Compound & Method & Remark & Result \\
\hline
GaAs/In0.375Al0.5Ga0.125As on In0.125Al0.875Sb(001) & ML-HSE06+SOC & this method failed a lab check & valence band offset E$_v$(GaAs) − E$_v$(In$_{0.375}$Al$_{0.5}$Ga$_{0.125}$As) 0.37 eV \\
a-Sb$_{28}$Se$_{72}$ (at.%) & ML-r2SCAN+rVV10 & a learned potential made the glass & Young modulus 18.5 GPa \\